Estimated by a model fitted to DFT

TiO2 in I41/amd, F migration by the interstitial mechanism, anatase, charge +1 / surrogate r2SCAN / energy barrier for diffusion (excluding formation) 1.63 eV